Surrogate-model predictions

Within ML-predicted HSE06, the +2 state of Fe on interstitial sites in monoclinic HfO2 is found to have a migration enthalpy of 3.47 eV. Nb hopping via vacancies in SiC in P63mc (4H, on C's site, paired with a vacancy of C, charge -1) was studied in ML-estimated r2SCAN, where its migration barrier equals 5.21 eV.